Formula & Space group & Case & Method & Result \\
\hline
Cs3Sc8Zr4Se8Ir8 & R-3m & - & ML-r2SCAN+rVV10 & DOS at the Fermi level 0.322 per eV per atom \\
Cr3Sn4(PO4)6 & P-1 & - & ML-r2SCAN+U shifted to the HSE06 gap & zero-frequency electronic birefringence Δn(0) 0.058 \\
YNb3O9 & P21/m & - & ML-r2SCAN & spacing of the two lowest CBs 0.07 eV \\
V18Cu14Ag3W5 & Immm & - & ML-r2SCAN & wavelength of the reflectance dip 472 nm \\
Ba2LuUO6 & Fm-3m & - & ML-r2SCAN+U & min(E_non-FM) − EFM -4 meV per magnetic atom \\
Mo3Cu12Au & P4/mmm & - & ML-r2SCAN & absorption cross section per unit volume of a small sphere in water from 400 to 700 nm 14.3 μm²/μm³ \\
CrPdPt2O6 & Cmmm & at 300 K & ML-r2SCAN+U & heat-capacity-weighted anharmonic linewidth-to-frequency ratio in percent 0.62 \\
Zn4Cd3Ge9Te16 & I-42m & - & ML-r2SCAN+rVV10 and r2SCAN & magnitude of the hydrostatic piezoelectric coefficient dh 0.58 pC/N \\
BaNiSi4O10 (001) & I4/mmm & - & ML-r2SCAN & occupied surface-state level above the bulk VBM 0.153 eV \\
CsYMnCl6 & P312 & - & ML-r2SCAN+U+rVV10 & valence-band density-of-states effective mass 10.0 m₀ \\
Li3AgS2 & Ibam & - & ML-r2SCAN & Debye velocity 2.95 km s⁻¹ \\
Cr3Se3S & Cm & - & ML-r2SCAN & largest phonon DOS gap 7 cm^-1 \\